About these data: all values are estimated by a machine-learned model of the named method and are neither calculated nor measured. Some random noise has been added.

The surrogate HSE06 functional places the vacancy-dopant cluster binding energy (amount by which the neutral cluster lies below all its isolated neutral parts) for a cluster of one As and two Te substituted next to a vacancy in diamond-cubic Ge (Fd-3m) at about 6.1 eV.
Q: What is the surrogate HSE06 binding energy Eb (neutral pair from neutral constituents, isolated defects minus complex) for Cr on Ge's site next to Te on O's site in rutile GeO2 (P42/mnm)? A: 0.71 eV.
For $\mathrm{Zn_{Si}}$–$\mathrm{Al_{i}}$ in zircon-type ZrSiO$_4$, surrogate HSE06 gives the E$_b$ for neutral pair from neutral constituents (> 0 is attractive) as 8.1 eV.
Using surrogate HSE06, we find that the neutral-interstitial binding energy for an interstitial tungsten atom attached to a monovacancy with three Te substituted in its first shell in diamond-cubic Ge (Fd-3m) is 1.67 eV.
The surrogate HSE06 attachment energy (one extra neutral interstitial joining a neutral cluster, positive if bound) for one hafnium atom in an interstitial position added to a cluster of one Si substituted next to a vacancy in diamond-cubic Ge is 3.51 eV.
We report the surrogate r²SCAN+rVV10 film-substrate work of separation (including relaxation, with the impurity remaining on the surface where it is more stable) for a film of Zn(0001) on V-terminated A15-structured V3Si(111) with 0.57 ML of sulfur at the interface (remark: this method has passed no lab check, and failed one on pairs that react) as 0.7 J m⁻².
Here the relaxed work of separation for the Au(111)-on-rutile-structured OsO2(110) interface carrying 2.1e14 carbon atoms per square centimetre (remark: this method has passed no lab check, and failed one on pairs that react) is given by surrogate r²SCAN+rVV10 as 1.11 J m⁻².
Estimated binding energy (positive if they attract) (between neutral defects) for interstitial oxygen paired with interstitial chromium in zinc-blende cadmium(II) telluride (surrogate HSE06): about 3.70 eV.
For a system consisting of zinc at a site normally held by Si located at the Si(001)/ZrIr2 boundary (remark: an idealized interface), the surrogate r²SCAN segregation energy (final minus initial energy as the dopant leaves the semiconductor interior for the best interface site) is -1.63 eV.
The surrogate r²SCAN+rVV10 prediction for the relaxed film-substrate work of separation of an interface holding boron at 9.0 atoms per nm² between Au(001) and Si-terminated FeSi-structured CoSi(111) (remark: this method has passed no lab check, and failed one on pairs that react) is 2.33 J m⁻².
